Rough figures, taken from calculations and perturbed at random.

As for substitutional C on the N site at the AlN/GaN(0001) interface (at a coverage of 2.85 × 10¹⁴ atoms cm⁻²), the energy of partitioning from GaN into AlN with approximate r2SCAN comes out at about 1.1 eV.
Approximate r2SCAN puts the partition energy ΔE_part (Si0.5Ge0.5 − Si) for Sb incorporated on Ge or Si sites at the boundary between the Si0.5Ge0.5 layer and the underlying Si(001) (at a coverage of 1.69 × 10¹⁴ atoms cm⁻²) (remark: the alloy is an ordered stand-in) at about 0.05 eV.
Approximate HSE06 predicts the energy of partitioning from GaAs into In0.25Ga0.75As for substitutional C on the As site at the In0.25Ga0.75As/GaAs(001) interface (at a coverage of 1.56 × 10¹⁴ atoms cm⁻²) to be -0.12 eV.
We report the approximate HSE06 energy of partitioning from GaN into Al0.25Ga0.75N for Cu as an interstitial at the interface of Al0.25Ga0.75N on GaN(0001) (2.85×10¹⁴ per cm²) as -0.13 eV.
Estimated energy of partitioning from GaAs into In0.5Ga0.5P for Ga- or In-site Mg at the In0.5Ga0.5P-on-GaAs(001) interface (at a coverage of 1.56 × 10¹⁴ atoms cm⁻²) (approximate HSE06): about 0.04 eV.
Q: What is the approximate r2SCAN partitioning energy (bulk Si minus bulk Si0.75Ge0.25) for S substituting for Ge or Si at the Si/Si0.75Ge0.25(001) interface (at a coverage of 1.66 × 10¹⁴ atoms cm⁻²) (remark: the alloy is an ordered stand-in)? A: 0.12 eV.
Within approximate HSE06, the energy of partitioning from GaN into In0.25Ga0.75N for Se in place of N at the interface of In0.25Ga0.75N on GaN(0001) (2.85×10¹⁴ per cm²) comes to about -0.4 eV.
For reference, the approximate HSE06 energy of partitioning from GaAs into In0.5Ga0.5P for As- or P-site Se at the In0.5Ga0.5P-on-GaAs(001) interface (at a coverage of 1.56 × 10¹⁴ atoms cm⁻²) is about -0.16 eV.
For reference, the approximate r2SCAN partition energy ΔE_part (Si0.75Ge0.25 − Si) for Sb in place of Ge or Si at the interface of Si0.75Ge0.25 on Si(001) (1.69×10¹⁴ per cm²) (remark: the alloy is an ordered stand-in) is -0.08 eV.
We consider the Ge/Si(111) heterojunction with Ga on an interfacial Ge or Si site (at a coverage of 1.95 × 10¹⁴ atoms cm⁻²), for which the approximate r2SCAN E(impurity in Ge) − E(impurity in Si) is -0.6 eV.
Entry for Se in place of Ge or Si at the interface of Si0.75Ge0.25 on Si(110) (1.19×10¹⁴ per cm²) (remark: the alloy is an ordered stand-in): approximate r2SCAN partition energy ΔE_part (Si0.75Ge0.25 − Si) = -0.1 eV.
Turning to Pb in place of Ge or Si at the interface of Ge on Si(001) (1.69×10¹⁴ per cm²), the approximate HSE06 E(impurity in Ge) − E(impurity in Si) amounts to about -0.08 eV.
